Machine-learning estimates, not calculations

ML-predicted r²SCAN+rVV10 run on fcc Rh(111) on a rhombohedral La₄Ti₃O₁₂(0001) substrate (remark: this method failed a lab check: work of separation) finished: work of separation (WoS) = 1.43 J m⁻²
ML-predicted r²SCAN+rVV10 run on TaSi₂(0001) with a Pt₃Sn(111) overlayer (remark: this method has passed no lab check, and failed one on pairs that react) finished: interfacial cleavage energy = 3.86 J m⁻²
ML-predicted r²SCAN+rVV10 run on hexagonal LaCu₂(0001) on a hexagonal Co(101̄1) substrate finished: work of separation (WoS) = 3.12 J m⁻²
ML-predicted r²SCAN+rVV10 run on hcp Os(101̄0) on a monoclinic Nb₂Se(001) substrate finished: work of separation (WoS) = 2.72 J m⁻²